Neural-network predictions for possibly hypothetical materials (not calculations).

- La3CuGeS7 (space group P6_3), at 300 K: ML-r2SCAN meta-GGA four phonon percent of heat carrying phonons scattering 4.8